Values estimated by a neural network for materials that may not exist (not first-principles results).

ML-r²SCAN gives rhombohedral Ra2Bi2HgW2O12 (R-3, rhombohedral) an estimated band gap of 2.4 eV.